Values estimated by a neural network

- Sc3Cd3Al2 (P63mc): ML-r²SCAN estimated E_g 0.00 eV
- Zr8Co2RhNb (C222): ML-r²SCAN estimated E_g 0.00 eV